Estimates, from a fitted model

# ML-estimated band gap [electron volts]
GaBaP0.9As0.1S4 = 3.31
ZnH5C5O6 = 4.04
Al0.39In0.61P = 2.25
CuIn0.7Al0.3Se2 = 1.34
RbTbTe2 = 2.24
Pb0.4Ba0.024Ca0.276Sr0.3MoO4 = 3.50
Cu2O0.9N0.1 = 2.33
Cs0.4Rb1.6AgIBr2 = 3.23
Na5TeSeO2 = 2.00
Ga5SnSb2.25As0.75Te = 0.62
Rb3InP2 = 1.25
Ag2HgGeS4 = 1.82
CeTeCl = 1.63
Na2Cu2SnS4 = 1.68
TeH7.2N2Cl6O0.8 = 3.12
Sr5NbFe7O18 = 2.18
Tl2In2TeS3 = 1.91
Mg2Al4Si1.25Ge3.75O18 = 6.59
BaLa2MgO5 = 4.97
Co0.6Ni0.4IrSe3 = 0.42
Ca2S4Si = 3.70
CdS0.41Se0.59 = 1.92
SnS0.8O0.2 = 1.17
EuLu6Zn3S13 = 2.63
Al0.1Ga0.9Se = 2.16
Ag0.78Cu2.22PS4 = 2.43
RbNb3(SeO6)2 = 3.46
Ge0.04Ba0.96Se = 3.19
Ca2F13H4P = 10.65
Cs0.6K0.4InSe2 = 2.55
KEr6FI12 = 1.10
Na4Ce2Ge3O12 = 3.53